Estimates, from a fitted model

For each compound: ML-estimated lattice component of the thermal conductivity [W/(m K)]; ML-estimated thermal conductivity [W/(m K)]; ML-estimated Debye characteristic temperature [K]; ML-estimated formation enthalpy [eV/atom]; ML-estimated temperature of fusion [kelvin]
ZrCo0.95Ir0.05Sb, 11.8 14.3 386 -0.80 2000
Tb2Co11.88Fe0.12As7, 3.21 2.16 362 -0.49 1400
NiSb2S, 3.04 11.0 255 -0.32 1000
Pr0.9Fe4As1.2Sb10.8, 1.34 1.56 305 -0.23 1200
Bi6V6Lu, 3.08 2.17 213 -0.18 1300
BiAg2TmTe2Se2, 0.451 0.392 166 -0.68 1200
Cd2CsP2, 1.46 1.53 216 -0.41 1100
trigonal Be2SrSb2 (P-3m1, no. 164), 7.5 6.9 300 -0.46 1500
CrGeNi2, 3.68 11.5 269 -0.24 1400
cubic Nb0.8Ir0.06Co0.94Sb (F-43m, no. 216), 3.50 5.1 361 -0.37 1600
AuCsS, 0.85 0.79 102 -0.8 930
Ge3Bi9Sb3H4O23, 0.87 0.94 248 -1.3 1000
Cd2Sb3S2, 0.91 1.12 182 -0.33 930
Ce0.02Sm1.98Cr2C3, 11.0 5.4 385 -0.40 1900
ZrCo0.64Ir0.36Si, 8.3 6.1 403 -1.0 2100
BaGa2GeO6, 2.79 2.66 428 -2.4 1700